Rough figures, taken from calculations and perturbed at random

With approximate HSE06, we obtain for the 1NN complex of the N_O substitutional defect with a single S atom replacing O in monoclinic HfO2 (remark: a level of N_O–S_O may be missing) a binding energy for all-neutral constituents of 0.72 eV.